Surrogate-model predictions

Compound & Method & Remark & Result \\
\hline
film of RuAl (110) on HfSiO₄ (101) & ML-r2SCAN+rVV10 & this method failed a lab check: a work of adhesion's change between two substrates & interface separation energy 1.36 J/m^2 \\
monoclinic MgGeO₃ (110)/monoclinic Ga₄GeO₈ (201̄) junction & ML-r2SCAN+rVV10 & - & work of separation per unit area 0.81 J/m^2 \\
hexagonal YCu₅ (112̄1)/cubic V₃Ge (110) junction & ML-r2SCAN+rVV10 & - & work of separation per unit area 3.71 J/m^2 \\
tetragonal NbIr (100)/cubic KTaO₃ (110) junction & ML-r2SCAN+rVV10 & this method failed a lab check: work of separation & work of separation per unit area 2.48 J/m^2 \\
orthorhombic Cu₃Al (100)/hexagonal Ti (101̄0) junction & ML-r2SCAN+rVV10 & - & work of separation per unit area 3.72 J/m^2 \\
cubic K₃AuO (110)/orthorhombic Na₂S₅ (001) junction & ML-r2SCAN+rVV10 & - & work of separation per unit area 0.72 J/m^2 \\
P6/mmm YCo5(0001) on I4/mcm Ta5Ge3(110) & ML-r2SCAN+rVV10 & - & work of separation per unit area 4.58 J/m^2 \\
cubic VTc (110)/hexagonal Zr₂InN (101̄0) junction & ML-r2SCAN+rVV10 & - & work of separation per unit area 2.25 J/m^2 \\
tetragonal WSi₂ (001)/cubic LaZn (100) junction & ML-r2SCAN+rVV10 & - & work of separation per unit area 3.34 J/m^2 \\
film of TiAl (101) on CaSnO₃ (001) & ML-r2SCAN+rVV10 & this method failed a lab check: a work of adhesion's change between two substrates & interface separation energy 3.47 J/m^2 \\
orthorhombic NiB (010)/tetragonal Y₂BiO₂ (103) junction & ML-r2SCAN+rVV10 & - & work of separation per unit area 1.6 J/m^2 \\
orthorhombic Ni₂Si (001)/hexagonal Ti₃Al (0001) junction & ML-r2SCAN+rVV10 & - & work of separation per unit area 4.43 J/m^2 \\
orthorhombic AlGaN₂ (100) [wurtzite (11-20)]/orthorhombic Ba₃GeO (010) junction & ML-r2SCAN+rVV10 & - & work of separation per unit area 1.28 J/m^2 \\
cubic Ir₂P (100)/hexagonal Ti₃SiC₂ (0001) junction & ML-r2SCAN+rVV10 & - & work of separation per unit area 6.53 J/m^2 \\
cubic ErMg (100)/hexagonal NbAu₂ (101̄0) junction & ML-r2SCAN+rVV10 & - & work of separation per unit area 3.82 J/m^2 \\
hexagonal YGa₂ (0001)/cubic ZrW₂ (111) junction & ML-r2SCAN+rVV10 & - & work of separation per unit area 4.04 J/m^2 \\